Surrogate-model predictions

When Ga on Si's site next to Y on Si's site in α-quartz SiO2 is calculated with surrogate HSE06 (remark: shallow levels aren't counted), the location of ε(0/-1) above the valence band edge is 1.96 eV.

We ran ML-HSE06 on Hf on Cd's site next to W on Cd's site in zinc-blende CdTe (F-43m) (remark: shallow levels aren't counted) and found that its thermodynamic charge transition level (+4/+3) from the valence band is 0.1 eV.

We ran estimated HSE06 on the Zr-on-Si substitution with Hf on the Si sublattice as its nearest neighbour in β-Si3N4 (remark: shallow levels aren't counted) and found that its transition level above valence band (0/-1) is 4.07 eV.

We ran ML-estimated HSE06 on O on C's site next to Te on C's site in 3C-SiC (remark: shallow levels aren't counted) and found that its +4/+2 charge-state transition energy above the VBM is 0.68 eV.

We ran ML-predicted HSE06 on a single Y atom replacing Hf as a nearest neighbour of the Be interstitial in hafnon (HfSiO4) (remark: shallow levels aren't counted) and found that its location of ε(-1/-3) above the valence band edge is 7.13 eV.

When an Al_Ca substitution paired with a Cl atom occupying a F site in cubic CaF2 is calculated with surrogate HSE06 (remark: shallow levels aren't counted), the +2/+1 ionization level above the VBM is 1.26 eV.

We ran ML-HSE06 on Be on In's site next to Sn on In's site in bixbyite In2O3 (remark: shallow levels aren't counted) and found that its +1/0 charge-state transition energy above the VBM is 0.86 eV.

When the 1NN complex of Mn occupying one Hf site with one Cr atom in an interstitial position in HfZrO4 (Pc) (an ordered alloy) is calculated with estimated HSE06 (remark: shallow levels aren't counted), the location of ε(+7/+5) above the valence band edge is 0.23 eV.